Estimates, from a fitted model

# ML-estimated highest phonon frequency [THz]; ML-estimated Debye temperature [kelvin]
AgCl6GdRb2 (Fm-3m) | 8.37 170
Mo0.9W0.1O3 | 30.9 380
Br3FeO9 (P6_3) | 26.7 270
ClMnO | 21.4 280
GaH4O3PSr | 79.2 360
AgSSb | 9.89 160
Cr2Fe3Ge2 | 9.06 410
GeIN | 27.5 220